Estimates from a network trained on simulations for known or invented materials.

Fe₄La₅Pd (P4/mmm, No. 123)
functional: ML-DFT-r2SCAN
σ_abs/V for a small spherical nanoparticle in water at λ = 700–1350 nm: 4.8 μm²/μm³

CuSi(PO₄)₂ (P2₁/m, No. 11)
functional: ML-DFT-r2SCAN
B/G ratio: 1.12